Approximate values from a learned model for materials that may not exist

When FeNi on an AlN(0001) substrate is calculated with ML-r2SCAN with HSE06 band edges (remark: this method failed a lab check), the n-type Schottky barrier height is 2.9 eV.
When Nb3Ir on a CdS(000-1) substrate is calculated with ML-r2SCAN with HSE06 band edges (remark: this method failed a lab check), the n-type Schottky barrier height is 0.4 eV.